Estimates, from a fitted model

For each compound: ML-estimated band gap [eV]; ML-estimated thermal conductivity [W/(m K)]
HoNiSb<sub>0.94</sub>Pt<sub>0.06</sub>, 0.15 3.0
ZnS0.9Se0.1, 3.36 7.9
Ca0.98Sr0.02SiN2, 4.53 9
Cl6Na2O18Pt, 3.38 1.5
As<sub>2</sub>Se<sub>0.5</sub>S<sub>4.5</sub>, 2.23 1.7
Cd0.75In2.079Al0.021Ag0.2Te4, 0.94 0.9
Ti<sub>0.63</sub>Sn<sub>0.37</sub>PbO<sub>3</sub>, 3.41 1.9
HgScCsSe<sub>3</sub>, 2.17 0.56